Estimated by a model fitted to DFT

Crystal; Functional; Remark; Result
Hf(0001) on AlF3(01−12) (rhombohedral trifluoride structure); estimated r²SCAN+rVV10; this method failed a lab check: a work of adhesion's change between two substrates; interfacial cleavage energy 1.06 J/m^2
cubic strontium chloride (110) with a monoclinic molybdenum dioxide (010) overlayer; estimated r²SCAN+rVV10; this method failed a lab check: work of separation; work of separation (WoS) 0.59 J/m^2
cubic Nb3Al2C(110) with a hexagonal ruthenium(0001) overlayer; estimated r²SCAN+rVV10; -; work of separation (WoS) 4.52 J/m^2
R-3m Sb(0001) on Fm-3m Pb(111); estimated r²SCAN+rVV10; -; work of separation (WoS) 0.54 J/m^2